Estimates, from a fitted model

# ML-estimated Poisson's ratio ν; ML-estimated bulk modulus [gigapascals]; ML-estimated highest phonon frequency [cm⁻¹]; ML-estimated ΔH_f [eV/atom]; ML-estimated Debye temperature θ_D [K]
Ti2V2O0.15C2.85N = 0.20, 271, 740, -1.1, 874
AgH4N5O6 (P-1, triclinic) = 0.33, 17.3, 2955, -0.15, 237
Ti2SeC = 0.20, 172, 593, -1.2, 621
phosphorus mononitride = 0.20, 59, 961, -0.02, 528
Ti0.76Ce0.24O2 = 0.32, 167, 801, -3.4, 548
Cu3SbBO3 (P63/mmc) = 0.34, 63, 1128, -1.1, 271
Ba0.42Ni4Sb8.1Ge3.9 = 0.27, 87, 246, -0.24, 284
K2As3H27N8 = 0.28, 11.7, 3051, -0.27, 277
Ti3Si0.72Ge0.28C2 = 0.20, 177, 679, -0.9, 755
MgGeO2 = 0.27, 74, 681, -2.2, 445
CaH4SeO6 = 0.33, 40.0, 2499, -1.5, 357
YbVCo3W2 = 0.31, 197, 327, -0.12, 302
Zn0.9Ga0.1 = 0.28, 75, 218, -0.05, 318
SmRu2CP = 0.28, 177, 742, -0.74, 375
Co4W = 0.29, 242, 285, -0.02, 439
Yb0.9S0.1 = 0.21, 24.0, 170, -0.47, 136
As0.22P1.78O5 = 0.21, 48.9, 1383, -2.2, 509
Si0.64Ge0.36 = 0.22, 89, 482, -0.05, 498
La6Sc2Si2Se3O25 = 0.32, 126, 959, -3.0, 419
CsBi(WS4)2 = 0.27, 22.4, 500, -0.63, 166
Mo7C3 (Pnma) = 0.28, 314, 669, -0.13, 559
KN10 = 0.30, 15.4, 2182, 0.37, 261